{"formula": "KY₄FeS₂O₁₄", "sg": "P-1, triclinic", "case": "temp. 300 K", "xc": "ML-r2SCAN", "lattice thermal diffusivity [mm²/s]": 0.95}
{"formula": "lanthanum yttrium scandium oxide (La₂YScO₆)", "sg": "P2₁/c, monoclinic", "case": "temp. 300 K", "xc": "ML-r2SCAN", "lattice thermal diffusivity [mm²/s]": 1.15}
{"formula": "Ba₂Yb(BO₃)₂Br", "sg": "P2₁/m, monoclinic", "case": "temp. 300 K", "xc": "ML-r2SCAN", "lattice thermal diffusivity [mm²/s]": 0.78}
{"formula": "gallium aluminum oxide (GaAl₇O₁₂)", "sg": "R-3, rhombohedral", "case": "temp. 300 K", "xc": "ML-r2SCAN", "lattice thermal diffusivity [mm²/s]": 6.6}
{"formula": "barium silver indium oxide (Ba₂AgInO₄)", "sg": "P4/mmm, tetragonal", "case": "temp. 300 K", "xc": "ML-r2SCAN+U", "lattice thermal diffusivity [mm²/s]": 1.14}
{"formula": "CaSc2B4O10", "sg": "P21/c", "case": "at 300 K", "xc": "ML-r2SCAN", "lattice thermal diffusivity [mm²/s]": 2.24}
{"formula": "wolframite-type ZnMoO₄", "case": "temp. 300 K", "xc": "ML-r2SCAN+U", "lattice thermal diffusivity [mm²/s]": 1.26}
{"formula": "silver manganese scandium oxide (AgMn₂ScO₄)", "sg": "P-1, triclinic", "case": "temp. 300 K", "xc": "ML-r2SCAN", "lattice thermal diffusivity [mm²/s]": 2.51}
{"formula": "Sc₅Ge₂AsO₁₄", "sg": "P3₁21, trigonal", "case": "temp. 300 K", "xc": "ML-r2SCAN", "lattice thermal diffusivity [mm²/s]": 1.21}
{"formula": "Cs2PF4", "sg": "I4/mmm", "case": "at 300 K", "xc": "ML-r2SCAN+U", "lattice thermal diffusivity [mm²/s]": 0.61}
{"formula": "magnesium nickel oxide (MgNi₄O₅)", "sg": "C2/m, monoclinic", "case": "temp. 300 K", "xc": "ML-r2SCAN+U", "lattice thermal diffusivity [mm²/s]": 7.2}
{"formula": "rubidium zirconium telluride (Rb₄ZrTe₄)", "sg": "P4₂/nmc, tetragonal", "case": "temp. 300 K", "xc": "ML-r2SCAN+rVV10", "lattice thermal diffusivity [mm²/s]": 0.43}
{"formula": "aluminum cadmium mercury selenide (Al₆Cd₂HgSe₁₂)", "sg": "P2₁/c, monoclinic", "case": "temp. 300 K", "xc": "ML-r2SCAN+rVV10", "lattice thermal diffusivity [mm²/s]": 0.56}
{"formula": "mercury beryllium sulfide (HgBeS₂)", "sg": "I-42d, tetragonal", "case": "temp. 300 K", "xc": "ML-r2SCAN", "lattice thermal diffusivity [mm²/s]": 1.02}
{"formula": "Ba₅Ir₃O₁₅F", "sg": "P6₃cm, hexagonal", "case": "temp. 300 K", "xc": "ML-r2SCAN", "lattice thermal diffusivity [mm²/s]": 0.49}
{"formula": "Ba₄Ra₁₂Sr₄Te₅S₁₅", "sg": "P2, monoclinic", "case": "temp. 300 K", "xc": "ML-r2SCAN+rVV10", "lattice thermal diffusivity [mm²/s]": 1.65}
{"formula": "BaTi3O4F6", "sg": "Fm-3m", "case": "at 300 K", "xc": "ML-r2SCAN", "lattice thermal diffusivity [mm²/s]": 1.08}
{"formula": "Ca₂ZnSbN", "sg": "P2₁/m, monoclinic", "case": "temp. 300 K", "xc": "ML-r2SCAN+rVV10", "lattice thermal diffusivity [mm²/s]": 1.87}
{"formula": "Cd5Si3Ge2As5P5", "sg": "R-3", "case": "at 300 K", "xc": "ML-r2SCAN", "lattice thermal diffusivity [mm²/s]": 2.49}
{"formula": "Cs₂ZrGe₂O₇", "sg": "C2/c, monoclinic", "case": "temp. 300 K", "xc": "ML-r2SCAN", "lattice thermal diffusivity [mm²/s]": 1.00}
{"formula": "Se5S", "sg": "P2/c", "case": "at 300 K", "xc": "ML-r2SCAN+rVV10", "lattice thermal diffusivity [mm²/s]": 0.63}
{"formula": "Cd₃BrNCl₂", "sg": "Immm, orthorhombic", "case": "temp. 300 K", "xc": "ML-r2SCAN+rVV10", "lattice thermal diffusivity [mm²/s]": 0.70}
{"formula": "LaMg3N3", "sg": "Cmcm", "case": "at 300 K", "xc": "ML-r2SCAN", "lattice thermal diffusivity [mm²/s]": 2.26}
{"formula": "Zn3Si2O5(OH)4", "sg": "P31m", "case": "at 300 K", "xc": "ML-r2SCAN+rVV10", "lattice thermal diffusivity [mm²/s]": 2.99}